Learned estimates of DFT results (not simulated directly):

Task: estimate the ML-DFT-r2SCAN result for the (0001) surface of ZnTe [R-3m].
Answer: meta-GGA (r2SCAN) adsorption energy for *O 2.11 eV

Q: What does ML-DFT-r2SCAN give for Sc3TaTi3NbN8 [P3m1]?
A: The plasma energy ħω_p is 4.17 eV.

Q: What does ML-DFT-HSE06 give for Na2CsMnBr6 [P1]?
A: The estimated Eg is 0.99 eV.

Task: estimate the ML-DFT-r2SCAN result for crystalline Ta3SnN4 on amorphous ZrO2 (remark: a learned potential made the glass).
Answer: work of adhesion Wad for rigid separation 1.13 J m-2

Task: estimate the ML-HSE06 with spin–orbit coupling result for the CdTe–In0.8125Al0.0625Ga0.125Sb heterointerface (substrate: ZnTe(001)) (remark: this method failed a lab check).
Answer: valence band offset Ev(CdTe) − Ev(In0.8125Al0.0625Ga0.125Sb) -0.73 eV

Q: What does ML-DFT-r2SCAN give for K6Nb9Sn3Mo8O49 [I4/mmm]?
A: The rigidity modulus is 107 GPa.

Q: What does ML-r²SCAN+rVV10 give for amorphous Zr61Al30Hf9 oxide (remark: a learned potential made the glass)?
A: The Young's modulus (Y) is 145 GPa.

Q: What does ML-DFT-r2SCAN give for TaSi2 on BP(110)?
A: The interfacial energy per unit area (γ_int) is 2.20 J m-2.